Rough figures, taken from calculations and perturbed at random

| compound | system | functional | CBM-referenced depth of ε(+1/0) [eV] |
|---|---|---|---|
| monoclinic HfO2 | interstitial Li beside an Y atom occupying a Hf site | approximate HSE06 | 5.56 |